Ce2AgSn8 in P-1
functional: ML-r2SCAN meta-GGA
ωp,max: 3.5 eV

Zr3MnGe2 in R-3c
functional: ML-r2SCAN meta-GGA
ωp,max: 2.4 eV

NiAl14Nb in Amm2, No. 38
functional: ML-r2SCAN meta-GGA
ωp,max: 4.9 eV

Ba2CuAg3Ga4 in P-4m2, No. 115
functional: ML-r2SCAN meta-GGA
ωp,max: 4.9 eV

BaCa2Al in I4/mmm, No. 139
functional: ML-r2SCAN meta-GGA
ωp,max: 2.7 eV

Ni2Ge3Ag in P6/mmm, No. 191
functional: ML-r2SCAN meta-GGA
ωp,max: 6.1 eV

SrFeB in P4/nmm, No. 129
functional: ML-r²SCAN+rVV10
ωp,max: 2.8 eV

TiCrRh in Amm2, No. 38
functional: ML-r2SCAN meta-GGA
ωp,max: 2.6 eV

Ti5Al4 in P-6m2, No. 187
functional: ML-r2SCAN meta-GGA
ωp,max: 3.0 eV

Y13Al2 in P-1, No. 2
functional: ML-r2SCAN meta-GGA
ωp,max: 1.4 eV

ZrMn6Al5 in Cmmm, No. 65
functional: ML-r2SCAN meta-GGA
ωp,max: 3.8 eV

Ru2NiCu in P4/mmm, No. 123
functional: ML-r2SCAN meta-GGA
ωp,max: 6.4 eV